Rough figures, taken from calculations and perturbed at random

compound  space group  system  functional  remark  result
low quartz (SiO2)  -  Na-Sn pair (Na_i–Sn_Si)  approximate hybrid DFT (HSE06)  -  E_bind ((Sn_Si-Na_i) (q = 0) formed from Sn_Si (q = -1) + Na_i (q = +1), isolated defects minus complex) 1.56 eV
ordered Hf0.5Zr0.5O2  Pc, #7  La-C pair (La_Zr–C_O), compositionally ordered alloy  approximate hybrid DFT (HSE06)  -  E_bind ((C_O-La_Zr) (q = 0) formed from C_O (q = +1) + La_Zr (q = -1), isolated defects minus complex) 1.14 eV
alpha-Al2O3  R-3c, #167  Mg-C pair (Mg_Al–C_Al)  approximate hybrid DFT (HSE06)  -  E_bind (neutral pair from neutral constituents, isolated defects minus complex) 4.65 eV
monoclinic ZrO2  -  Sc-Ca pair (Sc_Zr–Ca_Zr)  approximate hybrid DFT (HSE06)  the host may rearrange around Ca_Zr–Sc_Zr(0); the host may rearrange around Ca_Zr(0); the host may rearrange around Sc_Zr(+1)  E_bind (Fermi level at the host's own trapped hole's level, isolated defects minus complex) 0.8 eV
wurtzite GaN  P63mc  As on N's site next to Zn on Ga's site  approximate hybrid DFT (HSE06)  As_N–Zn_Ga(+3) can rearrange into a lower defect; As_N–Zn_Ga can rearrange into a lower defect  E_bind ((As_N-Zn_Ga) (q = +3) formed from As_N (q = +1) + Zn_Ga (q = 0) + 2 h⁺, isolated defects minus complex) 1.82 eV
o-HfO2  Pca21, #29  Y-Si pair (Y_Hf–Si_Hf)  approximate hybrid DFT (HSE06)  -  E_bind (EF at midgap, isolated defects minus complex) 0.03 eV
beta-Ga2O3  C2/m, #12  Zn-Ti pair (Zn_Ga–Ti_Ga)  approximate hybrid DFT (HSE06)  -  E_bind (EF at midgap, isolated defects minus complex) 0.55 eV
4H-SiC  P63mc  N on C's site next to interstitial N  approximate hybrid DFT (HSE06)  N_i can rearrange into a lower defect  E_bind ((N_C-N_i) (q = +2) formed from N_C (q = +1) + N_i (q = +1), isolated defects minus complex) -0.73 eV
h-BN  P63/mmc  Mg on B's site next to a vacancy of N  approximate hybrid DFT (HSE06)  -  E_bind ((Mg_B-V_N) (q = -2) formed from Mg_B (q = -1) + V_N (q = -1), isolated defects minus complex) 3.01 eV
diamond cubic Si  Fd-3m  Zn on Si's site next to Zn on Si's site  approximate hybrid DFT (HSE06)  -  E_bind ((Zn_Si-Zn_Si) (q = 0) formed from Zn_Si (q = 0) + Zn_Si (q = 0), isolated defects minus complex) 1.69 eV